the junction between Al0.375Ga0.625As0.0625P0.9375 and GaP (substrate: GaP0.6875Sb0.3125(110)) was studied in ML-HSE06 + SOC, where its estimated Eg(GaP) equals 1.73 eV.
CoFe2Se2S [Pmmn] was studied in ML-r2SCAN, where its Young's modulus E equals 38.5 GPa.
Pd7Cu2 [C2/m, no. 12] was studied in ML-r2SCAN, where its ρ equals 11.3 g/cm³.
Within ML-r²SCAN+rVV10, GaBiAs7P7 [P6_3mc, no. 186] is found to have a lateral contraction ratio ν of 0.227.
Within ML-r²SCAN+rVV10, Si4H42C25N2O3 [P-1, no. 2] is found to have a max. phononic bandgap width of 1231 cm⁻¹.
Within ML-r²SCAN + SOC, Rb5Sr3Mg3Au2I12Cl15 [P-1] is found to have a linear-in-k valence-band spin-splitting parameter of 0.0000 eV Å.
MnCu2 [I4/mmm, no. 139] was studied in ML-r2SCAN, where its real part of the relative permittivity at 633 nm equals -2.8.
Within ML-r2SCAN, Rb2Cr4Sb2As3 [P1, no. 1] is found to have a maximum plasma energy ħω_p of 2.22 eV.